{"compound": "Nb2S4O13", "space_group": "P-1", "method": "ML-r2SCAN", "bulk-to-shear modulus ratio": 1.7}
{"compound": "tetragonal Mg2Ru5SiAs2", "space_group": "P4/mbm", "method": "ML-r2SCAN", "hyperbolic bandwidth [eV]": 0.00}
{"compound": "monoclinic Sm3YEu4O12", "space_group": "Pm", "method": "ML-r2SCAN+U", "C12 [GPa]": 112}
{"compound": "orthorhombic MgAg6In5", "space_group": "Immm", "method": "ML-r2SCAN", "C33 [GPa]": 98}
{"compound": "tetragonal VSiPt6", "space_group": "P4/mmm", "method": "ML-r2SCAN", "maximum spin moment within an atomic sphere [μ_B]": 1.6}
{"compound": "Ce2MgNi6Ag3Ge7Au15", "space_group": "P-4m2", "method": "ML-r2SCAN", "R_min at the reflectivity dip [%]": 50}
{"compound": "In0.25Al0.0625Ga0.6875P/In0.4375Ga0.5625As0.75Sb0.25 on InP(001)", "method": "ML-HSE06+SOC", "predicted band gap Eg of In0.4375Ga0.5625As0.75Sb0.25 [eV]": 0.42}
{"compound": "orthorhombic Mg3ScAl6ZnSn4O3", "space_group": "Fmm2", "method": "ML-r2SCAN", "ε″(633 nm)": 28}
{"compound": "SrAl2Se4", "space_group": "Cccm", "method": "ML-r2SCAN+rVV10", "F_vib(200 K) [meV atom⁻¹]": 9}
{"compound": "GdScSeO2", "space_group": "P4/n", "method": "ML-r2SCAN shifted to the HSE06 gap", "589 nm refractive index": 2.4}
{"compound": "orthorhombic ScZr2Li3", "space_group": "Imma", "method": "ML-r2SCAN", "C66 [GPa]": 27}
{"compound": "trigonal Ba3Nb2VO9", "space_group": "P-3m1", "method": "ML-r2SCAN+U and HSE06", "ν of the strongest IR band [cm⁻¹]": 302}
{"compound": "Zn(0001) on top of WSi2(001)", "method": "ML-r2SCAN+rVV10", "remark": "this method failed a lab check", "θc [degrees]": 0}
{"compound": "tetragonal Cu2InAlTe4", "space_group": "I-42m", "system": "vanadium-for-Cu substitution, at the chemical potential limit most favorable to the defect", "method": "ML-r2SCAN with HSE06 band edges", "remark": "further charges may be stable", "formation energy at the VBM for charge state +2 [eV]": 1.0}
{"compound": "tetragonal SiCrAl5", "space_group": "P4/mmm", "method": "ML-r2SCAN", "interband ε2 at 3 eV": 22}
{"compound": "C14H32Br6Sb2Se", "space_group": "C2/m", "method": "ML-r2SCAN+rVV10", "speed of sound (transverse waves) [km/s]": 1.6}